Output of a DFT surrogate for known or invented materials

With ML-HSE06 + SOC, we obtain for the InxGa1−xAs (x = 0.375)/AlxGa1−xAs (x = 0.1875) interface on GaAs(001) (remark: this method failed a lab check) a CBO (Al0.1875Ga0.8125As relative to In0.375Ga0.625As) of 0.46 eV. With ML-hybrid DFT (HSE06), we obtain for an aluminum dopant on a magnesium site (Al(Mg)) in SrMg3SiN4 (I4_1/a) (remark: further charges may be stable) a trap level Et − Ev (+1/0) of 3.64 eV.